| crystal | symmetry | functional | Debye temperature [K] |
|---|---|---|---|
| Sc2In2GaAl3 | Pmc21 | ML-r²SCAN | 373 |